Ca2MgS3 (C2/m), (001) surface by ML-r²SCAN -> surface energy 0.8 J/m2